Machine-learning estimates, not calculations

ML-predicted HSE06 run on 4H-SiC, fluorine-for-carbon substitution complexed with a nitrogen-for-silicon substitution (remark: shallow levels aren't counted) finished: double donor level (2+/1+) above Ev = 1.63 eV
ML-estimated HSE06 run on cubic diamond (C), substitutional platinum impurity complexed with a copper interstitial defect (remark: shallow levels aren't counted) finished: double acceptor level (1-/2-) above Ev = 5.26 eV
ML-HSE06 run on theta-Al2O3, calcium-for-aluminum substitution complexed with a cadmium-for-aluminum substitution (remark: shallow levels aren't counted) finished: double acceptor level (1-/2-) above Ev = 1.74 eV
ML-predicted HSE06 run on tetragonal SnO, H_i migration, singly negative finished: migration barrier = 0.53 eV
ML-estimated HSE06 run on HfO2 in Pca21, Fe migration by the interstitial mechanism, polar orthorhombic, charge +2 finished: migration barrier = 2.78 eV
ML-predicted HSE06 run on fluorite-type CaF2, Cr_i migration, triply positive finished: migration barrier = 2.09 eV
estimated HSE06 run on wurtzite GaN in P63mc, indium-for-gallium substitution complexed with a vanadium interstitial defect finished: pairing energy ((In_Ga-vanadium_i)^{•••} from In_Ga^{×} + vanadium_i^{•••}, energy cost of separating the pair) = 0.08 eV
ML-estimated HSE06 run on alpha-quartz SiO2, barium-for-silicon substitution complexed with a copper interstitial defect finished: pairing energy ((Ba_Si-Cu_i)^{••} from Ba_Si^{×} + Cu_i^{••}, energy cost of separating the pair) = 1.86 eV
surrogate HSE06 run on diamond-cubic Ge in Fd-3m, titanium-vacancy complex (remark: shallow levels aren't counted) finished: acceptor level (0/1-) above Ev = 0.07 eV
ML-HSE06 run on β-Si3N4, aluminum-for-silicon substitution complexed with a potassium interstitial defect (remark: shallow levels aren't counted) finished: donor level (1+/0) above Ev = 0.11 eV
surrogate HSE06 run on molybdenite (MoS2) in P63/mmc, fluorine-for-sulfur substitution complexed with a selenium-for-sulfur substitution finished: pairing energy ((F_S-Se_S)′ from F_S′ + Se_S^{×}, energy cost of separating the pair) = 0.11 eV
estimated HSE06 run on tungstenite (WS2) in P63/mmc, arsenic-for-sulfur substitution complexed with a copper-for-tungsten substitution finished: pairing energy ((As_S-Cu_W)^{•} from As_S^{×} + Cu_W^{×} + h⁺, energy cost of separating the pair) = 0.96 eV
ML-estimated HSE06 run on β-Ga2O3 in C2/m, iron-for-gallium substitution complexed with a phosphorus-for-oxygen substitution finished: pairing energy ((Fe_Ga-P_O)′ from Fe_Ga^{×} + P_O′, energy cost of separating the pair) = 0.13 eV
ML-estimated HSE06 run on m-ZrO2, magnesium-for-zirconium substitution complexed with a native oxygen interstitial finished: pairing energy (neutral pair from neutral constituents, energy cost of separating the pair) = 1.25 eV
ML-HSE06 run on zincblende AlAs, silicon-for-aluminum substitution complexed with a tin-for-aluminum substitution (remark: shallow levels aren't counted) finished: donor level (1+/0) above Ev = 2.03 eV
ML-r²SCAN run on HfSiO4 in I41/amd, Nb migration by the interstitial mechanism, zircon-type, charge +3 finished: migration barrier = 0.68 eV
ML-estimated HSE06 run on HfZrO4 in Pc, O on Hf's site next to Si on Hf's site, an ordered alloy finished: pairing energy ((O_Hf-Si_Hf)′′′′′′ from O_Hf′′′′ + Si_Hf′′, energy cost of separating the pair) = 0.29 eV
surrogate HSE06 run on rhombohedral LaAlO3, iron-for-aluminum substitution complexed with a lithium-for-aluminum substitution finished: pairing energy (neutral pair from neutral constituents, energy cost of separating the pair) = 0.53 eV
surrogate HSE06 run on cubic Sc2O3 in Ia-3, silver-for-scandium substitution complexed with an aluminum-for-scandium substitution (remark: shallow levels aren't counted) finished: donor level (1+/0) above Ev = 0.75 eV
ML-HSE06 run on diamond cubic Si in Fd-3m, Re on Si's site next to interstitial Ni (remark: shallow levels aren't counted) finished: triple donor level (3+/2+) above Ev = 0.15 eV
surrogate HSE06 run on BN in F-43m, As on B's site next to interstitial Na finished: pairing energy (neutral pair from neutral constituents, energy cost of separating the pair) = 1.52 eV
ML-HSE06 run on antiferrodistortive SrTiO3, phosphorus-for-titanium substitution complexed with a scandium-for-strontium substitution (remark: shallow levels aren't counted) finished: transition level (2+/0) above Ev = 3.29 eV
surrogate HSE06 run on zincblende GaAs in F-43m, antisite arsenic on the gallium sublattice complexed with a hafnium-for-gallium substitution finished: pairing energy ((As_Ga-Hf_Ga)^{•••} from As_Ga^{••} + Hf_Ga^{•}, energy cost of separating the pair) = -0.55 eV
ML-HSE06 run on rutile TiO2, boron-for-titanium substitution complexed with a nitrogen-for-oxygen substitution finished: pairing energy (neutral pair from neutral constituents, energy cost of separating the pair) = 1.68 eV
ML-estimated HSE06 run on wurtzite BeO, Ti_i migration, net charge +4 finished: migration barrier = 2.46 eV
estimated HSE06 run on rutile GeO2, sulfur-for-oxygen substitution complexed with an iron interstitial defect (remark: shallow levels aren't counted) finished: double donor level (2+/1+) below Ec = 1.59 eV
ML-predicted HSE06 run on wurtzite ZnO in P63mc, tin-for-zinc substitution complexed with a copper interstitial defect (remark: shallow levels aren't counted) finished: transition level (3+/1+) above Ev = 1.85 eV
surrogate r²SCAN run on wurtzite AlN, Mn_i migration, net charge 0 finished: migration barrier = 1.25 eV
ML-estimated HSE06 run on bixbyite In2O3, scandium-for-indium substitution complexed with a nickel interstitial defect (remark: shallow levels aren't counted) finished: donor level (1+/0) above Ev = 2.46 eV
ML-HSE06 run on InGaZnO4 in P2/m, Na on Ga's site next to Si on In's site, an ordered alloy (remark: shallow levels aren't counted) finished: double donor level (2+/1+) below Ec = 2.96 eV
estimated HSE06 run on zincblende InP, lithium-for-indium substitution complexed with antisite phosphorus on the indium sublattice finished: pairing energy ((Li_In-P_In)^{×} from Li_In′′ + P_In^{••}, energy cost of separating the pair) = 1.25 eV
estimated HSE06 run on hexagonal La2O3, fluorine-for-oxygen substitution complexed with a rhenium-for-lanthanum substitution (remark: shallow levels aren't counted) finished: donor level (1+/0) above Ev = 4.3 eV